Machine-learning estimates, not calculations

* α-Al2O3 (R-3c), Be on Al's site next to Mg on Al's site: estimated HSE (remark: shallow levels aren't counted) (0/-) thermodynamic transition level above the valence band edge 1.35 eV